Cs4HgI4 (I4/m) | ML-r²SCAN+rVV10 | hole effective mass in the ab plane 7.9 mₑ
Al16 Cu3 La6 Ni4 Si1 Sr2 (R3m, No. 160) | ML-DFT-r2SCAN | imaginary part of the interband dielectric function at 0.5 eV 66
Bi1 Cu1 S2 (Immm, No. 71) | ML-DFT-r2SCAN | electron effective mass including polaronic renormalisation 0.42 mₑ
Nb3ScO4 (Cmmm) | ML-r²SCAN+rVV10 | reflectivity for light of wavelength 633 nm 53.4 %
Cs2 Li2 O4 Ti1 (P-1, No. 2) | ML-DFT-HSE06 | cell volume per atom 17.5 Å3/atom
Se2 Tl1 Y1 (R-3m, No. 166), at 300 K | ML-r²SCAN+rVV10 | thermal diffusivity α (lattice only) 1.20 mm²/s
Ag3 Ca2 Ga1 Sb4 (P-4m2, No. 115) | ML-DFT-r2SCAN | reflectivity for light of wavelength 450 nm 52.5 %
Ag1 Bi1 Br2 S1 (Cmcm, No. 63) | ML-r²SCAN+rVV10 and r²SCAN | maximum polar LO phonon wavenumber 295 cm-1